Rough figures, taken from calculations and perturbed at random.

The binding energy (positive if they attract) (S_O(+8) + Sn_Hf(0) → S_O–Sn_Hf(+8)) that approximate PBE0 assigns to S_O–Sn_Hf in monoclinic HfO2 (remark: S_O–Sn_Hf(+8) has rearranged away from the named sites; the host may rearrange around S_O–Sn_Hf(+8); S_O–Sn_Hf(+8) may not be converged; S_O(+8) may not be converged; a level of S_O–Sn_Hf may be missing) is about 0.00 eV.
The approximate r2SCAN result for the binding energy (positive if they attract) (F_O(+1) + v_O(+1) → F_O–v_O(+2)) of F_O–V_O in ordered Hf0.5Zr0.5O2 (Pc, alloy in an ordered configuration) is -0.35 eV.
For Y_Al–V_O in alpha-Al2O3 (R-3c), the binding energy (positive if they attract) (Y_Al(0) + v_O(-2) → Y_Al–v_O(-2)) at the approximate HSE06 level of theory is about 1.51 eV.
Going by approximate r2SCAN, the binding energy (positive if they attract) (B_Si(-1) + N_C(+1) → B_Si–N_C(0)) for B_Si–N_C in 3C-SiC (F-43m) should be about 0.9 eV.
What does approximate HSE06 give for the binding energy (positive if they attract) (Al_Y(0) + v_Y(0) → Al_Y–v_Y(0)) of Al on Y's site next to a vacancy of Y in cubic Y2O3 (Ia-3) (remark: the host may rearrange around Al_Y–v_Y(0))? 0.99 eV.
